# Predictions of a model fitted to DFT for materials that may not exist (not first-principles results)

| compound | space group | theory | remark | result |
|---|---|---|---|---|
| single-layer Sb2Te3/Mo(110) interface | - | ML-r2SCAN+rVV10 | - | unrelaxed work of separation 2.92 J/m² |
| junction between AlGaN (Al fraction 0.25) and InGaN (In fraction 0.0625), coherently strained to (0001)-oriented Mg0.125Zn0.875O | - | ML-HSE06+SOC | this method failed a lab check | hole barrier from the first layer into the second -0.16 eV |
| amorphous Hf0.7Sr0.3O1.71N0.19 on 4H-SiC | - | ML-r2SCAN with hybrid band edges | a learned potential made the glass; this method failed a lab check | electron barrier 0.62 eV |
| ZnBVO4(OH)2 | P3_121 | ML-r2SCAN+U | - | hole mass 5.0 m_e |